Machine-learning estimates, not calculations

monoclinic hafnium oxide, Hf-site Al adjacent to interstitial N
functional: estimated HSE
binding energy (energy released on pairing) for Fermi level at the host's own trapped hole's level: 2.31 eV